Task: estimate the ML-DFT-r2SCAN result for niobium monoxide in contact with SiGe(110).
Answer: γ<sub>int</sub> -0.04 J/m2

Task: estimate the ML-DFT-r2SCAN result for Zr2Pd on SiGe(110).
Answer: γ<sub>int</sub> -0.37 J/m2

Q: What does ML-DFT-r2SCAN give for holmium in contact with gallium antimonide (110)?
A: The γ<sub>int</sub> is -2.61 J/m2.

Task: estimate the ML-DFT-r2SCAN result for nickel disilicide in contact with Cd<sub>2</sub>SeTe(001).
Answer: γ<sub>int</sub> 0.99 J/m2

Task: estimate the ML-DFT-r2SCAN result for tantalum monoboride in contact with indium phosphide (001).
Answer: γ<sub>int</sub> 1.49 J/m2

Task: estimate the ML-DFT-r2SCAN result for lutetium in contact with zinc oxide (0001).
Answer: γ<sub>int</sub> -7.10 J/m2

Task: estimate the ML-DFT-r2SCAN result for Zr<sub>2</sub>Rh in contact with aluminum phosphide (001).
Answer: γ<sub>int</sub> -0.09 J/m2

Task: estimate the ML-DFT-r2SCAN result for Cr3Ga on CdTe(001).
Answer: γ<sub>int</sub> 1.60 J/m2

Q: What does ML-DFT-r2SCAN give for NiGa in contact with InAlAs<sub>2</sub>(001)?
A: The γ<sub>int</sub> is 0.95 J/m2.

Task: estimate the ML-DFT-r2SCAN result for AgZn in contact with silicon(110), with interfacial Cl.
Answer: γ<sub>int</sub> 0.66 J/m2

Task: estimate the ML-DFT-r2SCAN result for Pd<sub>2</sub>Ga in contact with cadmium selenide (000-1).
Answer: γ<sub>int</sub> 0.87 J/m2

Task: estimate the ML-DFT-r2SCAN result for YGa<sub>6</sub> in contact with cadmium sulfide (000-1).
Answer: γ<sub>int</sub> -0.71 J/m2

Task: estimate the ML-DFT-r2SCAN result for Ni3Sb on GaSb(110).
Answer: γ<sub>int</sub> 0.54 J/m2

Task: estimate the ML-DFT-r2SCAN result for vanadium digermanide in contact with AlGaN<sub>2</sub>(10-10).
Answer: γ<sub>int</sub> 1.80 J/m2

Task: estimate the ML-DFT-r2SCAN result for iridium ditelluride in contact with N-terminated diamond(001).
Answer: γ<sub>int</sub> 3.79 J/m2

Task: estimate the ML-DFT-r2SCAN result for NbPd3 on ZnO(0001).
Answer: γ<sub>int</sub> 0.75 J/m2

Q: What does ML-DFT-r2SCAN give for pentatungsten trisilicide in contact with O-terminated diamond(110)?
A: The γ<sub>int</sub> is -1.60 J/m2.

Q: What does ML-DFT-r2SCAN give for CuGa<sub>2</sub> in contact with silicon(111), with interfacial Sn?
A: The γ<sub>int</sub> is 0.66 J/m2.

Q: What does ML-DFT-r2SCAN give for calcium disilicide in contact with AlGaN<sub>2</sub>(000-1)?
A: The γ<sub>int</sub> is 0.69 J/m2.

Task: estimate the ML-DFT-r2SCAN result for TaMoN in contact with boron phosphide (001).
Answer: γ<sub>int</sub> 0.38 J/m2

Task: estimate the ML-DFT-r2SCAN result for AuSn in contact with zinc oxide (0001).
Answer: γ<sub>int</sub> 0.92 J/m2

Q: What does ML-DFT-r2SCAN give for NiBi<sub>2</sub> in contact with InAlAs<sub>2</sub>(001)?
A: The γ<sub>int</sub> is 0.56 J/m2.

Q: What does ML-DFT-r2SCAN give for HfRh<sub>3</sub> in contact with c-BN(110)?
A: The γ<sub>int</sub> is 3.55 J/m2.

Q: What does ML-DFT-r2SCAN give for AuGa<sub>2</sub> in contact with c-BN(110)?
A: The γ<sub>int</sub> is 3.56 J/m2.

Task: estimate the ML-DFT-r2SCAN result for ScCu<sub>2</sub>Ga in contact with AlGaN<sub>2</sub>(0001).
Answer: γ<sub>int</sub> 0.02 J/m2

Q: What does ML-DFT-r2SCAN give for YIr<sub>2</sub> in contact with O-terminated diamond(111)?
A: The γ<sub>int</sub> is -3.05 J/m2.

Task: estimate the ML-DFT-r2SCAN result for Zr<sub>2</sub>Ni in contact with gallium arsenide (001).
Answer: γ<sub>int</sub> -0.53 J/m2

Task: estimate the ML-DFT-r2SCAN result for hafnium trialuminide in contact with 4H-SiC(000-1).
Answer: γ<sub>int</sub> 1.80 J/m2

Task: estimate the ML-DFT-r2SCAN result for Ti<sub>2</sub>In<sub>5</sub> in contact with gallium nitride (10-10).
Answer: γ<sub>int</sub> 0.79 J/m2

Q: What does ML-DFT-r2SCAN give for niobium trialuminide in contact with cadmium selenide (10-10)?
A: The γ<sub>int</sub> is 1.04 J/m2.

Task: estimate the ML-DFT-r2SCAN result for Y2C on F-terminated diamond(110).
Answer: γ<sub>int</sub> -5.53 J/m2

Task: estimate the ML-DFT-r2SCAN result for hafnium in contact with zinc sulfide (110).
Answer: γ<sub>int</sub> -0.80 J/m2